YAl0.5Sc0.5O3/NaSbO3 on KTa0.75Sb0.25O3(001) by an ML model of a dielectric-dependent hybrid with spin–orbit coupling (remark: this method failed a lab check) → valence band discontinuity ΔE<sub>v</sub> (positive if higher in YAl<sub>0.5</sub>Sc<sub>0.5</sub>O<sub>3</sub>) 0.5 eV